{"formula": "GaAs(110)–ScAg4 interface", "xc": "ML-r²SCAN", "interface energy [J/m²]": 0.3}
{"formula": "intermetallic Ti24Al4In7Ni3", "sg": "P1", "xc": "ML-r²SCAN", "phonon-limited resistivity at 300 K [μΩ cm]": 201}
{"formula": "Nd2Ni12GeB6", "sg": "P42/mmc", "xc": "ML-r²SCAN", "plasma frequency [eV]": 3.0}
{"formula": "monolayer ZrNCl on Os(10-10)", "xc": "ML-r2SCAN+rVV10 with HSE06 band edges", "remark": "this method failed a lab check", "electron barrier [eV]": 0.2}